These calculated values have been blurred a little, so none is exact

Formula	Symmetry	System	Method	Pair binding energy for neutral defects (energy released on pairing) [eV]
diamond cubic Si	Fd-3m	interstitial C next to interstitial F	approximate HSE06	2.59